Estimated by a model fitted to DFT

* orthorhombic disilicon dinitride oxide in Cmc21, Pt interstitial migration, q=+2: ML-predicted r2SCAN migration barrier 0.87 eV
* Ge in Fd-3m, Se migration by the vacancy mechanism, diamond-cubic, on Ge's site, paired with a vacancy of Ge, charge -1: ML-estimated r2SCAN migration barrier 1.12 eV
* rhombohedral lithium metatantalate in R3c, As interstitial migration, q=+1: ML-estimated HSE06 migration barrier 1.05 eV
* CdTe in F-43m, F migration by the vacancy mechanism, zinc-blende, on Te's site, paired with a vacancy of Te, charge +3: ML-estimated HSE06 migration barrier 1.1 eV
* GaAs in F-43m, Be migration by the interstitial mechanism, zinc-blende, charge 0: surrogate r2SCAN migration barrier 0.86 eV
* 4H-carborundum in P63mc, N interstitial migration, q=+1: surrogate r2SCAN migration barrier 2.36 eV
* tetragonal tin(II) oxide in P4/nmm, Mo interstitial migration, q=+1: ML-r2SCAN migration barrier 1.07 eV
* fcc iridium in Fm-3m, B interstitial migration: ML-predicted r2SCAN migration barrier 1.4 eV
* zinc-blende ZnTe in F-43m, diffusion of the As_Te-V_Te complex, q=+1: ML-predicted r2SCAN migration barrier 1.53 eV
* zinc-blende boron nitride in F-43m, Cr interstitial migration, q=+3: estimated r2SCAN migration barrier 2.76 eV
* fluorite-type calcium difluoride in Fm-3m, Be interstitial migration, q=+2: ML-estimated HSE06 migration barrier 0.96 eV
* θ-aluminium oxide in C2/m, Te interstitial migration, q=0: estimated r2SCAN migration barrier 0.35 eV
* wurtzite gallium mononitride in P63mc, O interstitial migration, q=+2: estimated r2SCAN migration barrier 1.93 eV
* β-trisilicon tetranitride in P63/m, diffusion of the O_N-V_N complex, q=+4: ML-r2SCAN migration barrier 3.2 eV
* monoclinic hafnium dioxide in P21/c, vanadium interstitial migration, q=+3: ML-r2SCAN migration barrier 2.6 eV
* bulk 2H-tungsten(IV) sulfide in P63/mmc, Ta interstitial migration, q=+3: estimated r2SCAN migration barrier 1.53 eV
* α-quartz germanium oxide in P3121, diffusion of the Ga_O-V_O complex, q=-1: estimated r2SCAN migration barrier 3.28 eV
* rock-salt magnesium monoxide in Fm-3m, Cu interstitial migration, q=+2: ML-r2SCAN migration barrier 0.63 eV
* zinc-blende gallium(III) antimonide in F-43m, diffusion of the Ta_Ga-V_Ga complex, q=-2: ML-HSE06 migration barrier 1.98 eV
* ZrO2 in P21/c, Zn migration by the interstitial mechanism, monoclinic, charge 0: ML-predicted r2SCAN migration barrier 2.18 eV
* diamond-cubic carbon in Fd-3m, Ni interstitial migration, q=+2: estimated r2SCAN migration barrier 2.35 eV
* zinc-blende ZnSe in F-43m, diffusion of the Si_Zn-V_Zn complex, q=-2: ML-estimated r2SCAN migration barrier 1.73 eV
* ordered zinc-blende GaInAs2 in P-4m2, Si interstitial migration, q=0: ML-r2SCAN migration barrier 0.6 eV
* diamond-cubic elemental silicon in Fd-3m, diffusion of the Na_Si-V_Si complex, q=+1: surrogate r2SCAN migration barrier 1.86 eV